Estimated by a model fitted to DFT

According to estimated DFT (r2SCAN), Ge$_\text{i}$ migration in zinc-blende InP (neutral charge state) has a migration barrier of 0.79 eV. According to ML-predicted hybrid DFT (HSE06), vacancy-assisted diffusion of substitutional Mo on C sites in 4H-SiC (1+ charge state) has a migration barrier of 5.51 eV. According to ML-estimated DFT (r2SCAN), Lu$_\text{i}$ migration in anatase TiO$_2$ (3+ charge state) has a migration barrier of 1.54 eV.